Surrogate-model predictions

- P63/mmc Ru2B3(10-12) on P4/mmm NbRu(101): ML-r²SCAN+rVV10 work of separation 5.49 J/m²